Estimated by a model fitted to DFT

| compound | theory | remark | work of separation per unit area [J m-2] |
|---|---|---|---|
| R-3m Bi2Te3(0001) with a Pbam Y4C5(010) overlayer | surrogate r2SCAN+rVV10 | this method failed a lab check: work of separation | 1.71 |